| Crystal | Space group | Case | Theory | Remark | Result |
|---|---|---|---|---|---|
| monoclinic FrSc(CO₃)₂ | C2/c, monoclinic | - | ML-HSE06 | - | predicted band gap 5.42 eV |
| SrLa3Cr2Pd2O12 | P1 | neutral O vacancy, O-rich | ML-r2SCAN | - | formation enthalpy 2.37 eV |
| rocksalt-derived Mg₂NbN₃ | C2/m, monoclinic | O_N | ML-HSE06 | further charges may be stable | donor level (+/0) above Ev 1.88 eV |
| monoclinic Mn-Sn compound Mn₅Sn | C2/m, monoclinic | - | ML-r2SCAN | - | bulk modulus B 74 GPa |
| cubic Ta₃Ge (tantalum germanide) | Pm3̄n, cubic | (211) surface | an ML model of the study of adsorption in HSE06+D4 (starting from r2SCAN's structures) | - | E_ads of OH (HSE06+D4) -2.26 eV |
| triclinic MnC₁₂N₄H₈O₂Cl₂ | P1̄, triclinic | - | ML-r2SCAN+rVV10 | - | mh 13.4 m_0 |
| rhombohedral Ge₃GaTe₄(112̄0) surface | R3m, rhombohedral | - | an ML model of the study of adsorption in HSE06 (starting from r2SCAN+rVV10's structures) | - | HSE06-calculated sulfur adsorption energy ΔE_S 0.07 eV |
| orthorhombic ZnSn₂O₅ (zinc tin oxide) | Cmcm, orthorhombic | C_O, growth conditions most conducive to defect formation | ML-r2SCAN with HSE06 band edges | further charges may be stable | E_form (EF at midgap) 3.31 eV |
| tetragonal magnesium orthogermanate | I4/mmm, tetragonal | - | ML-r2SCAN | - | εs 24.0 |
| amorphous Hf31Zr31N21Y17 oxide | - | - | ML-r2SCAN+rVV10 | a learned potential made the glass | formation energy E_f -3.41 eV per atom |
| amorphous (SiO₂)₀.₇₁₁(MgO)₀.₂₅₈(La₂O₃)₀.₀₃₁ | - | - | ML-r2SCAN | a learned potential made the glass | energy of formation -2.97 eV per atom |
| Sb(011̄2)/1L-ZrS₂ contact | - | - | ML-r2SCAN+rVV10 | - | unrelaxed interfacial cleavage energy 0.37 J/m2 |
| tetragonal LiCuGa₂S₄ (lithium copper gallium sulfide) | I4̄, tetragonal | Li and S on each other's sites, charge: 0 | ML-r2SCAN+rVV10 | - | formation energy of a pair of neighbouring anti-site defects 3.37 eV |
| cubic Cu-Ni-In compound Cu₃Ni₆In₂ | Im3̄m, cubic | - | ML-r2SCAN+rVV10 | - | predicted band gap 0.00 eV |
| orthorhombic Ba-Ag-Ga compound BaAg₂Ga₆ | Immm, orthorhombic | - | ML-r2SCAN | - | Drude plasma frequency 4.54 eV |
| orthorhombic ordered Cd₀.₈Zn₀.₂O(510) surface | Cmc2₁, orthorhombic | - | ML-r2SCAN+rVV10 | - | valence band maximum below the vacuum level 5.78 eV |